Estimates for ideal, clean interfaces

- tetragonal Hf5Te4(100) on a rhombohedral NaHoS2(0001) substrate: surrogate r2SCAN+rVV10 (remark: this method failed a lab check: work of separation) work of separation 0.29 J/m^2
- fcc Cu(110) on a hexagonal LaCu2(10-10) substrate: surrogate r2SCAN+rVV10 work of separation 3 J/m^2
- cubic Mo3Ga(100) on a rhombohedral RbSmS2(0001) substrate: surrogate r2SCAN+rVV10 (remark: this method failed a lab check: work of separation) work of separation 0.41 J/m^2
- monoclinic Lu2WO6(001) on a monoclinic InTaO4(110) substrate: surrogate r2SCAN+rVV10 work of separation 2.66 J/m^2
- hexagonal Ru(0001) on a cubic Fe4N(110) substrate: surrogate r2SCAN+rVV10 work of separation 4.75 J/m^2
- tetragonal Zr3Ge(100) on a SiO2(001) (I-42d) substrate: surrogate r2SCAN+rVV10 (remark: this method failed a lab check: work of separation) work of separation 2.76 J/m^2
- orthorhombic FeB(001) on a cubic NaCl(100) substrate: surrogate r2SCAN+rVV10 (remark: this method failed a lab check: work of separation) work of separation 0.42 J/m^2
- I-42d MgGeP2(001) on Pna21 BiInO3(010): surrogate r2SCAN+rVV10 work of separation 1.7 J/m^2
- cubic Ca(111) on a hexagonal NbSi2(10-10) substrate: surrogate r2SCAN+rVV10 work of separation 2.41 J/m^2
- cubic MgAg(100) on a tetragonal WB(001) substrate: surrogate r2SCAN+rVV10 work of separation 2.5 J/m^2
- cubic YB6(111) on a tetragonal Nb5Si3(110) substrate: surrogate r2SCAN+rVV10 work of separation 3.09 J/m^2
- C2221 Y3TaO7(110) on Fm-3m Li2Se(111): surrogate r2SCAN+rVV10 work of separation 0.98 J/m^2